These calculated values have been blurred a little, so none is exact

crystal, space group, system, method, remark, result
cuprite Cu2O, -, copper vacancy beside the copper vacancy, approximate HSE06, -, "energy lowering upon pairing, v_Cu(-1) + v_Cu(-1) → v_Cu–v_Cu(-2) -0.39 eV"
β-Si3N4, -, substitutional C on the N sublattice paired with a P atom occupying a Si site, approximate HSE06, -, E(+2/+1) − E_VBM 0.43 eV
Ge, Fd-3m, "migration of interstitial iron, diamond-cubic, charge +1, unpaired electrons: 3", approximate r2SCAN, "The search reached its limit of time before it had tried every likely hop, so a lower path is likelier than usual", migration barrier (in all three dimensions) 0.36 eV
wurtzite AlN, -, Y substituting for Al beside a B_Al substitution, approximate HSE06, -, binding energy (attraction positive) for B_Al(+1) + Y_Al(0) → B_Al–Y_Al(+1) 0.97 eV